# Neural-network predictions for possibly hypothetical materials

We ran ML-r²SCAN on YMgRu (space group Pnma) and found that its plasma frequency ωp is 3.12 eV.
We ran ML-r²SCAN on Sr9Y3Nb8In2O33 (space group P-3m1) and found that its plasma frequency ωp is 1.61 eV.